{"formula": "non-crystalline gallium-germanium-arsenic (68 at.% Ga, 8 at.% Ge and 24 at.% As)", "xc": "ML-r2SCAN+D3", "remark": "a learned potential made the glass", "formation energy [eV atom⁻¹]": -0.4}